Estimated by a model fitted to DFT

F-43m GaAs(111)B/R-3m RbYS2(0001) by ML-predicted r²SCAN+rVV10 -> work of separation 0.56 J/m2
Fddd TiGe2(010)/P21/c Co2Al9(001) by ML-predicted r²SCAN+rVV10 -> work of separation 2.39 J/m2
Fd-3m Ge(100) on Pa-3 ZnSe2(100) by ML-predicted r²SCAN+rVV10 -> work of separation 1.08 J/m2
Ce(111) on Ca-ended CaSnO3(010) (orthorhombic perovskite structure) by ML-predicted r²SCAN+rVV10 (remark: this method failed a lab check: a work of adhesion's change between two substrates) -> work of separation 1.6 J/m2
F-43m GaAs(110)/F-43m GaN(110) by ML-predicted r²SCAN+rVV10 -> work of separation 1.26 J/m2
P-3m1 Sb2Te(0001)/Pm-3m ThRh3(111) by ML-predicted r²SCAN+rVV10 -> work of separation 2.29 J/m2
P63/mcm Zr5Al3C(10-11) on Pnnm InS(010) by ML-predicted r²SCAN+rVV10 (remark: this method failed a lab check: work of separation) -> work of separation 2.65 J/m2
I-42d ZnCN2(110)/Pm-3m KZnF3(110) by ML-predicted r²SCAN+rVV10 -> work of separation 0.63 J/m2
Pm-3n W(110)/C2/m NbTe2(20-1) by ML-predicted r²SCAN+rVV10 -> work of separation 2.06 J/m2
P-31m Li2ZrF6(10-10)/Ibam Ba2ZnAs2(010) by ML-predicted r²SCAN+rVV10 -> work of separation 0.62 J/m2
Pm-3m Ni3Si(100)/Pm-3m Ca3PN(100) by ML-predicted r²SCAN+rVV10 (remark: this method failed a lab check: work of separation) -> work of separation 2.15 J/m2
Pnma PtSi(011) on P4/nmm Ta2Se(001) by ML-predicted r²SCAN+rVV10 -> work of separation 0.71 J/m2